Compound; Functional; Remark; Work of separation per unit area [J/m2]
Ti5Al2C3(0001) on a MgRh2O4(111) substrate; ML-r2SCAN+rVV10; this method failed a lab check; 4.89
MnF2(110) on a La2GeI2(0001) substrate; ML-r2SCAN+rVV10; this method failed a lab check; 0.25
Hf3Te2(001) on a MnPd(110) substrate; ML-r2SCAN+rVV10; this method failed a lab check; 1.11
ZnTe(110) on a BaCu4S3(010) substrate; ML-r2SCAN+rVV10; this method failed a lab check; 0.42
Ca2SnO4(010) on an orthorhombic BiVO4(010) substrate; ML-r2SCAN+rVV10; this method failed a lab check; 1.36
GaSb(111)A on an ErNiSb(110) substrate; ML-r2SCAN+rVV10; this method failed a lab check; 1.70
Fd-3m Si(111) on Pm-3m SrTiO3(100); ML-r2SCAN+rVV10; this method failed a lab check; 1.88
P3121 AlAsO4(0001) on P63mc ZnS(10-10); ML-r2SCAN+rVV10; this method failed a lab check; 0.82
Pd(110) on a MgB9N(10-11) substrate; ML-r2SCAN+rVV10; this method failed a lab check; 3.67
HoRh(110) on a KBrO3(11-20) substrate; ML-r2SCAN+rVV10; this method failed a lab check; 3.00
Na(110) on a KErS2(0001) substrate; ML-r2SCAN+rVV10; this method failed a lab check; 0.21
P42/mnm MgSb2O6(001) on P41212 TeO2(110); ML-r2SCAN+rVV10; this method failed a lab check; 1.24
Ga2Se3(010) on an AgInS2(101) substrate; ML-r2SCAN+rVV10; this method failed a lab check; 0.71
hexagonal GaN(10-10) on a La4Ti3O12(0001) substrate; ML-r2SCAN+rVV10; this method failed a lab check; 1.55
CaF2(110) on an Ag2BaSnSe4(001) substrate; ML-r2SCAN+rVV10; this method failed a lab check; 0.32
PrAlO3(11-20) on a CrN(100) substrate; ML-r2SCAN+rVV10; this method failed a lab check; 1.52